# Learned estimates of DFT results (not first-principles results)

Within ML-r²SCAN+rVV10, I-42d MgSiAs2(110) on R-3m RbNdS2(10-11) (remark: this method failed a lab check) is found to have a work of separation of 0.6 J/m2.
amorphous SrZrAlLaOxNy (Sr:Zr:Al:La = 49:34:12:5, O:N = 62:38) was studied in ML-r²SCAN+rVV10 (remark: a learned potential made the glass), where its formation energy E_f equals -2.6 eV/atom.
Within ML-r²SCAN+rVV10, amorphous Hf0.77Pb0.23O1.77 (remark: a learned potential made the glass) is found to have an E-modulus of 102 GPa.
CrIrSi2 (0001) [P3m1, trigonal] was studied in ML-r2SCAN meta-GGA, where its E_surf equals 1.7 J/m2.
a V3Ir contact to InAlAs2(001) was studied in ML-r2SCAN meta-GGA, where its areal energy density of the interface equals 1.3 J/m2.
NiSb(0001)/BaPdS2(110) was studied in ML-r²SCAN+rVV10 (remark: this method failed a lab check), where its work of separation equals 1.5 J/m2.
Within ML-r2SCAN meta-GGA, HfTa/a-Al2O3 (remark: a learned potential made the glass; this method failed a lab check) is found to have a gate electrode EWF of 3.7 eV.
amorphous In0.11Te0.32Se0.57 was studied in ML-r²SCAN+rVV10 (remark: a learned potential made the glass), where its E-modulus equals 20 GPa.
TiPt5Cu4 [P4/mmm, tetragonal] was studied in ML-r2SCAN meta-GGA, where its formation energy equals -0.4 eV/atom.
Within ML-r²SCAN, quasi-harmonic to first order, La5YGaAu6 [Fmmm, orthorhombic] is found to have a r2SCAN-calculated average linear thermal expansivity at T = 300 K of 14 ppm/K.
amorphous Si65Hf19Co9Al7 oxynitride with 30% N was studied in ML-r2SCAN meta-GGA (remark: a learned potential made the glass), where its ε(0) equals 8.
Within ML-r²SCAN with HSE06's shift, amorphous Ge0.13Sb0.05Te0.3Se0.52 (remark: a learned potential made the glass; this method failed a lab check) is found to have an estimated Tauc band gap of 1.1 eV.
Within ML-r2SCAN meta-GGA, a neutral N monovacancy in Ti2VN3 [P63/mmc, hexagonal] (nitrogen chemical potential at its upper limit) is found to have an energy of formation of 2.6 eV.
Within ML-r²SCAN with hybrid band edges, the a-Hf0.7In0.3O1.85/1L MoS2 interface (remark: a learned potential made the glass; this method failed a lab check) is found to have a conduction band offset of Hf0.7In0.3O1.85 with respect to MoS2 of 1.3 eV.
Within ML-HSE06 hybrid DFT, Li on Zn's site in ZnAl2Te4 [I-4] (remark: further charges may be stable) is found to have a (1−/0) acceptor level above the valence band of 0.1 eV.
Cu4(SO4)Te (001) [P-1, triclinic] was studied in ML-r2SCAN meta-GGA, where its E_vac − E_F equals 4.8 eV.
Within ML-r²SCAN with HSE06's shift, amorphous Al56La16Hf14Si14 oxynitride with 79% N (remark: a learned potential made the glass; this method failed a lab check) is found to have an estimated Tauc band gap of 3.7 eV.
Within ML-r²SCAN+rVV10, amorphous La0.46Ta0.44Zr0.1O1.99 (remark: a learned potential made the glass) is found to have an E-modulus of 90 GPa.
Within ML-r²SCAN+rVV10, amorphous W46Zr42Mo12 oxynitride with 39% N (remark: a learned potential made the glass) is found to have a formation energy E_f of -2.1 eV/atom.
Zr3NbRu4B8 [Pm] was studied in ML-r2SCAN meta-GGA, where its formation energy equals -0.7 eV/atom.
Within ML-r²SCAN+rVV10, the (210) surface of K2Pb2S3 [Pnma] is found to have an E_surf of 0.3 J/m2.
K2PbSnSb2 [I-4c2, tetragonal] was studied in ML-r²SCAN+rVV10, where its G-modulus equals 11 GPa.
Within ML-HSE06 hybrid DFT, amorphous Al0.06As0.29Te0.65 (remark: a learned potential made the glass) is found to have an estimated electronic gap not counting tail states of 1.3 eV.
Within ML-r2SCAN meta-GGA, HfC on BeTe(001) is found to have an areal energy density of the interface of 0.9 J/m2.
Within ML-r2SCAN meta-GGA, a Ti2Pd3 contact to β-Ga2O3(100) is found to have an areal energy density of the interface of -1.7 J/m2.
Within ML-r2SCAN meta-GGA, MgY3N [Pm-3m, cubic] is found to have an intrinsic resistivity at 300 K of 74 μΩ cm.
Within ML-HSE06 with spin–orbit coupling, the GaAs1−xSbx (x = 0.4375)/GaAs heterojunction, (001) orientation, at the in-plane lattice constant of InP (remark: this method failed a lab check) is found to have a conduction band offset of GaAs with respect to GaAs0.5625Sb0.4375 of -0.2 eV.
Within ML-r²SCAN+rVV10, BL SrB2Se6 (remark: this method failed a lab check) is found to have a work of separation of 0.35 J/m2.
Fm-3m CeO2(111) on I41/amd LuPO4(100) was studied in ML-r²SCAN+rVV10 with HSE06 band edges, where its valence band offset of CeO2 with respect to LuPO4 equals 0.6 eV.
CaZnFe2O6 [P1, triclinic] was studied in ML-r²SCAN+U, where its effective hole mass equals 2.0 m₀.
The (10-14) surface of Zn3GaAl3 [R-3] was studied in ML-r2SCAN meta-GGA, where its E_surf equals 0.7 J/m2.
Within ML-r2SCAN meta-GGA, Ba4RhAu2 [C2/m, monoclinic] is found to have a plasma energy ħω_p of 2.4 eV.